# Surrogate-model predictions for known or invented materials (not first-principles results)

Within ML-r2SCAN with HSE06 band edges, a zinc-on-copper antisite (ZnCu) in Cu2ZnSnSe4 (CZTSe) (#82) (under the most favorable growth conditions for the defect) (remark: further charges may be stable) is found to have a charge-state 0 formation energy (EF at the VB maximum) of 0.67 eV. Within ML-r2SCAN+rVV10 with HSE06 band edges, carbon incorporated on the phosphorus sublattice (CP) in ordered InAs0.25P0.75 (#215) (under the most favorable growth conditions for the defect) (remark: further charges may be stable) is found to have a charge-state 0 formation energy (EF at the VB maximum) of 2.95 eV. Within ML-r2SCAN with HSE06 band edges, hydrogen at an interstitial site (H_i) in CaC2 (calcium carbide) (#139) (under the most favorable growth conditions for the defect) (remark: further charges may be stable) is found to have a charge-state 0 formation energy (EF at the VB maximum) of 1.58 eV. Aluminum incorporated on the zirconium sublattice (AlZr) in O16S8Ti3Zr9 (#21) (under the most favorable growth conditions for the defect) was studied in ML-r2SCAN with HSE06 band edges (remark: further charges may be stable), where its charge-state 0 formation energy (EF at the VB maximum) equals 2.22 eV. Within ML-r2SCAN with HSE06 band edges, nitrogen incorporated on the oxygen sublattice (NO) in Ga2O8Si2Sr feldspar (under the most favorable growth conditions for the defect) (remark: further charges may be stable) is found to have a charge-state 0 formation energy (EF at the VB maximum) of 2.69 eV. Nitrogen incorporated on the tellurium sublattice (NTe) in Cd2MgTe3 (#9) (under the most favorable growth conditions for the defect) was studied in ML-r2SCAN+rVV10 with HSE06 band edges (remark: further charges may be stable), where its charge-state 0 formation energy (EF at the VB maximum) equals 3.10 eV. Within ML-r2SCAN with HSE06 band edges, ruthenium incorporated on the boron sublattice (RuB) in γ-lithium metaborate (under the most favorable growth conditions for the defect) (remark: further charges may be stable) is found to have a charge-state 0 formation energy (EF at the VB maximum) of 3.30 eV. Within ML-r2SCAN with HSE06 band edges, Al on Si's site in Cu2ZnSiTe2S2 (C2) (in the growth that favours it most) (remark: further charges may be stable) is found to have a charge-state 0 formation energy (EF at the VB maximum) of 0.98 eV. A vacancy on the oxygen sublattice (VO) in InLiOSe (#9) (under the most favorable growth conditions for the defect) was studied in ML-r2SCAN+rVV10 with HSE06 band edges (remark: further charges may be stable), where its charge-state 0 formation energy (EF at the VB maximum) equals 0.98 eV. Within ML-r2SCAN+rVV10 with HSE06 band edges, Co on Al's site in CuHg2AlSe4 (I-4) (in the growth that favours it most) (remark: further charges may be stable) is found to have a charge-state 0 formation energy (EF at the VB maximum) of 0.60 eV. Within ML-r2SCAN with HSE06 band edges, a vacancy on the molybdenum sublattice (VMo) in Cu6MoS8Sn (#216) (under the most favorable growth conditions for the defect) (remark: further charges may be stable) is found to have a charge-state 0 formation energy (EF at the VB maximum) of 1.77 eV. Within ML-r2SCAN with HSE06 band edges, fluorine incorporated on the selenium sublattice (FSe) in Hf2O5Se2Y2 (#139) (under the most favorable growth conditions for the defect) (remark: further charges may be stable) is found to have a charge-state 0 formation energy (EF at the VB maximum) of 1.85 eV. Hydrogen at an interstitial site (H_i) in wakefieldite (yttrium orthovanadate) (under the most favorable growth conditions for the defect) was studied in ML-r2SCAN with HSE06 band edges (remark: further charges may be stable), where its charge-state 0 formation energy (EF at the VB maximum) equals 1.43 eV. Within ML-r2SCAN with HSE06 band edges, a neodymium-on-indium substitution in strontium indium oxide (SrIn2O4) (Pnma) (at the allowed chemical potentials that minimize its formation energy) (remark: further charges may be stable) is found to have a charge-state 0 formation energy (EF at the VB maximum) of 0.51 eV. A native nitrogen interstitial (N_i) in Al3GaN31Sb3 (#9) (under the most favorable growth conditions for the defect) was studied in ML-r2SCAN with HSE06 band edges (remark: further charges may be stable), where its charge-state 0 formation energy (EF at the VB maximum) equals 2.71 eV. Sulfur incorporated on the magnesium sublattice (SMg) in Mg2O5SnZn (#13) (under the most favorable growth conditions for the defect) was studied in ML-r2SCAN with HSE06 band edges (remark: further charges may be stable), where its charge-state 0 formation energy (EF at the VB maximum) equals 3.42 eV. Within ML-r2SCAN with HSE06 band edges, arsenic incorporated on the silicon sublattice (AsSi) in cadmium silicon phosphide chalcopyrite (under the most favorable growth conditions for the defect) (remark: further charges may be stable) is found to have a charge-state 0 formation energy (EF at the VB maximum) of 1.57 eV. Platinum incorporated on the arsenic sublattice (PtAs) in InAs (indium arsenide) (#216) (under the most favorable growth conditions for the defect) was studied in ML-r2SCAN+rVV10 with HSE06 band edges (remark: further charges may be stable), where its charge-state 0 formation energy (EF at the VB maximum) equals 1.79 eV. Carbon incorporated on the sulfur sublattice (CS) in GaS (gallium(II) sulfide) (#187) (under the most favorable growth conditions for the defect) was studied in ML-r2SCAN+rVV10 with HSE06 band edges (remark: further charges may be stable), where its charge-state 0 formation energy (EF at the VB maximum) equals 3.24 eV. Within ML-r2SCAN with HSE06 band edges, a native oxygen interstitial (O_i) in O6Te2Ti (#4) (under the most favorable growth conditions for the defect) (remark: further charges may be stable) is found to have a charge-state 0 formation energy (EF at the VB maximum) of 2.29 eV. Cl on O's site in SrO3 (Aea2) (in the growth that favours it most) was studied in ML-r2SCAN+rVV10 with HSE06 band edges (remark: further charges may be stable), where its charge-state 0 formation energy (EF at the VB maximum) equals 1.49 eV. A sulfur-on-antimony antisite (SSb) in Al4Cd3Ga12S4Sb16Zn (#129) (under the most favorable growth conditions for the defect) was studied in ML-r2SCAN+rVV10 with HSE06 band edges (remark: further charges may be stable), where its charge-state 0 formation energy (EF at the VB maximum) equals 1.51 eV. Within ML-r2SCAN+rVV10 with HSE06 band edges, magnesium incorporated on the indium sublattice (MgIn) in CdInPSe (#160) (under the most favorable growth conditions for the defect) (remark: further charges may be stable) is found to have a charge-state 0 formation energy (EF at the VB maximum) of 1.72 eV. Strontium incorporated on the silver sublattice (SrAg) in Ag2ErScSe4 (#185) (under the most favorable growth conditions for the defect) was studied in ML-r2SCAN with HSE06 band edges (remark: further charges may be stable), where its charge-state 0 formation energy (EF at the VB maximum) equals 2.54 eV. N on O's site in YPO4 (I41/amd) (in the growth that favours it most) was studied in ML-r2SCAN with HSE06 band edges (remark: further charges may be stable), where its charge-state 0 formation energy (EF at the VB maximum) equals 2.16 eV. Within ML-r2SCAN with HSE06 band edges, N on O's site in Ba6CaTi(BO3)6 (R-3) (in the growth that favours it most) (remark: further charges may be stable) is found to have a charge-state 0 formation energy (EF at the VB maximum) of 2.42 eV. Ca on Hg's site in BiHg2InSe4 (I-42m) (in the growth that favours it most) was studied in ML-r2SCAN with HSE06 band edges (remark: further charges may be stable), where its charge-state 0 formation energy (EF at the VB maximum) equals 0.66 eV. A native dysprosium interstitial (Dy_i) in Dy2W3O12 (dysprosium tungstate) (#60) (under the most favorable growth conditions for the defect) was studied in ML-r2SCAN with HSE06 band edges (remark: further charges may be stable), where its charge-state 0 formation energy (EF at the VB maximum) equals 5.94 eV. Magnesium incorporated on the lanthanum sublattice (MgLa) in LaPS4 (#142) (under the most favorable growth conditions for the defect) was studied in ML-r2SCAN+rVV10 with HSE06 band edges (remark: further charges may be stable), where its charge-state 0 formation energy (EF at the VB maximum) equals 1.52 eV. K on Tc's site in K3TcN3 (P21/c) (in the growth that favours it most) was studied in ML-r2SCAN with HSE06 band edges (remark: further charges may be stable), where its charge-state 0 formation energy (EF at the VB maximum) equals 3.77 eV. Within ML-r2SCAN with HSE06 band edges, oxygen incorporated on the phosphorus sublattice (OP) in Al2GaP5Zn3 (#25) (under the most favorable growth conditions for the defect) (remark: further charges may be stable) is found to have a charge-state 0 formation energy (EF at the VB maximum) of 2.96 eV. A native sulfur interstitial (S_i) in BaS (barium sulfide) (#225) (under the most favorable growth conditions for the defect) was studied in ML-r2SCAN+rVV10 with HSE06 band edges (remark: further charges may be stable), where its charge-state 0 formation energy (EF at the VB maximum) equals 1.26 eV.